Machine-learning estimates, not calculations

[surrogate r2SCAN] ZrSiO4 (space group I41/amd), S_O bound to a nearest-neighbour O vacancy carrying total charge +2, zircon-type: hopping barrier for long-range diffusion = 2.36 eV
[ML-estimated r2SCAN] TiO2, F in interstitial configuration carrying total charge -1, anatase: migration energy = 0.61 eV
[surrogate r2SCAN] bulk hexagonal BN, interstitial Nb atom in charge state +2: migration barrier = 0.7 eV
[ML-predicted r2SCAN] AlAs, S_i carrying total charge +2, zinc-blende: energy barrier for diffusion (excluding formation) = 1.21 eV
[ML-estimated r2SCAN] Ge (space group Fd-3m), Mn_Ge-V_Ge pair in the 0 charge state, diamond-cubic: activation energy for migration = 0.92 eV
[ML-estimated r2SCAN] In2O3 (space group Ia-3), +1 state of the H interstitial, bixbyite: activation energy for migration = 0.94 eV
[ML-predicted r2SCAN] Y3Al5O12 (space group Ia-3d), La migration by the interstitial mechanism, garnet, charge +3: diffusion barrier = 1.79 eV
[estimated r2SCAN] LaAlO3 (space group R-3c), +2 state of mobile interstitial Cr, rhombohedral: diffusion barrier = 1.73 eV
[surrogate r2SCAN] Al2O3 (space group C2/m), vacancy-mediated niobium diffusion, θ-phase, on Al's site, paired with a vacancy of Al, charge -1: kinetic barrier to long-range diffusion = 2.83 eV
[surrogate r2SCAN] C (space group Fd-3m), interstitial O atoms with charge 0, diamond-cubic: energy barrier for diffusion (excluding formation) = 3.51 eV
[ML-estimated HSE06] SiC, interstitial Sn atoms, q = +1, 4H: rate-limiting migration barrier = 3.15 eV
[ML-predicted r2SCAN] Y2O3 (space group Ia-3), interstitial B atom, q = +3, bixbyite: migration barrier = 1.89 eV
[ML-predicted HSE06] GaP (space group F-43m), Si_Ga + V_Ga complex in the -2 charge state, zinc-blende: diffusion barrier = 2.67 eV
[ML-r2SCAN] NiSi, vacancy-assisted Mn on Si sites (with V_Si), orthorhombic: rate-limiting migration barrier = 1.8 eV
[estimated r2SCAN] ZnSe, Te on the Se site paired with a Se vacancy [0], zinc-blende: migration barrier = 2.43 eV
[ML-predicted r2SCAN] ZnTe (space group F-43m), migration of interstitial Sb, zinc-blende, charge +3: migration barrier = 1.09 eV
[estimated r2SCAN] rutile GeO2, +3 state of N atom at an interstitial site: energy barrier for diffusion (excluding formation) = 1.59 eV
[estimated r2SCAN] BAs, Hf_B–V_B complex in charge state +1, zinc-blende: hopping barrier for long-range diffusion = 4.07 eV
[estimated r2SCAN] YF3 (space group Pnma), Re migration by the interstitial mechanism, orthorhombic, charge +3: diffusion barrier = 2.03 eV
[ML-r2SCAN] Sc2O3 (space group Ia-3), W on interstitial sites, q = 0, bixbyite: migration barrier = 2.12 eV
[ML-r2SCAN] YOF (space group R-3m), interstitially diffusing N, q = -1, rhombohedral: migration barrier = 1.49 eV
[ML-predicted r2SCAN] TiC (space group Fm-3m), vacancy-mediated Ge_Ti (V_Ti partner), rock-salt: activation energy for migration = 4.83 eV
[ML-estimated r2SCAN] CaF2, diffusing Cr interstitials in charge state +2, fluorite-type: migration enthalpy = 1.57 eV
[ML-HSE06] SiO2 (space group P3221), Se on the O site paired with a O vacancy with charge 0, α-quartz: migration barrier = 5.18 eV